Estimates for ideal, clean interfaces

ML-estimated r2SCAN+rVV10 run on I4/mcm Ta2Si(101)/R-3m LiRhO2(10-14) (remark: this method failed a lab check: work of separation) finished: ideal work of separation = 3.48 J m⁻²
ML-estimated r2SCAN+rVV10 run on Pd(001) coating on Ti-terminated Ti3SiC2(0001) (remark: this method has passed no lab check, and failed one on pairs that react) finished: ideal work of separation = 5.82 J m⁻²